Estimated by a model fitted to DFT

According to surrogate r²SCAN+rVV10, the Y(0001)–Ga-ended 211 MAX-type Ti2GaC(0001) interface (remark: this method has passed no lab check, and failed one on pairs that react) has a work of separation of 3.2 J m⁻². According to surrogate r²SCAN+rVV10, the Au(111)–Al-ended 211 MAX-type Nb2AlC(0001) interface (remark: this method has passed no lab check, and failed one on pairs that react) has a work of separation of 3.36 J m⁻².